Machine-learning estimates for real and hypothetical materials (not first-principles results)

1. TaMoN(001) [P4/nmm]/PbZrO3(001) [Pbam] junction: ML-r²SCAN+rVV10 (remark: this method failed a lab check) work of separation (WoS) 2.37 J m⁻²